Machine-learning estimates, not calculations

| crystal | space group | system | theory | result |
|---|---|---|---|---|
| rutile GeO2 | P42/mnm | Sb on Ge's site next to interstitial Co | ML-DFT-HSE06 | binding energy (positive if they attract) (Sb_Ge(+1) + Co_i(+1) + 2 e⁻ → Sb_Ge–Co_i(0)) -0.15 eV |
| wurtzite AlN | P63mc | Se on N's site next to interstitial C | surrogate DFT-HSE06 | binding energy (positive if they attract) (between neutral defects) 2.68 eV |